Estimated by a model fitted to DFT

With estimated r2SCAN, we obtain for interstitially diffusing Sn [+4] in LaAlO3 [R-3c] (rhombohedral) an energy barrier for diffusion (excluding formation) of 2.28 eV.
With surrogate HSE06, we obtain for an extra Li atom between lattice sites next to Mg occupying one Si site in SiGe, ordered as zinc blende (the real alloy is random) a binding energy of the -1 complex of 0.88 eV.
Calculations on Mo at a site normally held by Ga directly beside Sc on the Ga sublattice in wurtzite GaN [P63mc] with ML-predicted HSE06 yield a neutral complex dissociation energy of 0.15 eV.
Calculations on a nearest-neighbor pair of a Fe atom at an interstitial site and substitutional Y on the In sublattice in bixbyite In2O3 [Ia-3] with surrogate HSE06 yield a reaction energy gain for Y_In(0) + Fe_i(+1) → Y_In–Fe_i(+1) of 0.1 eV.
With estimated HSE06, we obtain for a complex of substitutional phosphorus on the silicon sublattice and interstitial silicon in Si-I (remark: shallow levels aren't counted) a ε(+3/+1) − E_V of 0.03 eV.
With surrogate HSE06, we obtain for the nearest-neighbour configuration of the F interstitial and Te occupying one O site in m-ZrO2 an association energy for Te_O(+2) + F_i(-1) → Te_O–F_i(+1) of 1.8 eV.
Calculations on vacancy-assisted Hf on Zn sites (with V_Zn) with charge 0 in ZnS (zinc-blende) with surrogate HSE06 yield a migration barrier of 1.67 eV.
With ML-predicted HSE06, we obtain for the F_Te-I_Te complex in zinc-blende CdTe a binding energy (positive if they attract) (Fermi level at the conduction band's bottom) of 0.62 eV.
Calculations on F at an interstitial site adjacent to Al at a site normally held by Si in hafnon, HfSiO4 with estimated HSE06 yield an energy lowering upon pairing, Al_Si(0) + F_i(+1) → Al_Si–F_i(+1) of 1.02 eV.
Calculations on the Ge_Al-Sb_Al complex in α-Al2O3 [R-3c] with surrogate HSE06 yield a binding energy, neutral complex from neutral partners of 0.46 eV.
With estimated HSE06, we obtain for a single S atom replacing O as a nearest neighbour of La on the Hf sublattice in HfZrO4 [Pc] (an ordered alloy) (remark: shallow levels aren't counted) a +1/-1 thermodynamic level below the CBM of 3.25 eV.
Calculations on Fe in place of one Hf atom paired with an extra, interstitial Fe atom in monoclinic HfO2 with ML-predicted HSE06 yield a binding energy of the complex formed via Fe_Hf(-1) + Fe_i(+1) → Fe_Hf–Fe_i(0) of 1.15 eV.
With ML-estimated HSE06, we obtain for a nearest-neighbor pair of a Li interstitial and a Na_Ga substitution in beta-Ga2O3 (remark: shallow levels aren't counted) a transition level for +1/0 relative to the VBM of 0.83 eV.
Calculations on a Cu_i interstitial beside an extra, interstitial copper atom in tetragonal SrTiO3 [I4/mcm] with estimated HSE06 yield a binding energy (positive if they attract) (Cu_i(+1) + Cu_i(+2) → Cu_i–Cu_i(+3)) of 0.18 eV.
Calculations on magnesium at a silicon site paired with a Li_i interstitial in β-Si3N4 with surrogate HSE06 yield a pair binding energy for a Fermi level at the conduction band's bottom of -0.41 eV.
With ML-predicted HSE06, we obtain for As occupying one F site and a vacancy left by a missing F atom on neighbouring sites in CaF2 [Fm-3m] a complex binding energy for total charge -2 of 0.96 eV.
With surrogate HSE06, we obtain for one N atom in an interstitial position adjacent to a single Nb atom replacing Al in wurtzite AlN [P63mc] a binding energy with pair and constituents neutral of 3.07 eV.
Calculations on the Ti_W-F_i pair in bulk 2H-WSe2 with ML-predicted HSE06 (remark: shallow levels aren't counted) yield a E(-1/-2) − E_VBM of 0.69 eV.
With estimated r2SCAN, we obtain for Zr in interstitial configuration, q = +4 in C (diamond-cubic) a migration enthalpy of 2.54 eV.
With ML-predicted HSE06, we obtain for an extra H atom between lattice sites and Na at a site normally held by Sc on neighbouring sites in cubic Sc2O3 [Ia-3] a binding energy for all-neutral constituents of 5 eV.
Calculations on Cr(C) diffusing via V(C) with charge 0 in SiC [P63mc] (4H) with surrogate HSE06 yield an energy barrier for diffusion (excluding formation) of 5.38 eV.
Calculations on interstitially diffusing P [+1] in rhombohedral YOF with estimated HSE06 yield an activation energy for migration of 1.18 eV.
With ML-predicted HSE06, we obtain for Fe on the In sublattice immediately neighbouring one P atom in an interstitial position in zinc-blende InP [F-43m] an energy lowering upon pairing, Fe_In(-1) + P_i(0) → Fe_In–P_i(-1) of 0.99 eV.
With ML-predicted HSE06, we obtain for the first-neighbour pair formed by one Fe atom in place of a host Ga atom and Ga occupying one O site in InGaZnO4 [P2/m] (an ordered alloy) (remark: shallow levels aren't counted) a location of ε(0/-1) above the valence band edge of 2.87 eV.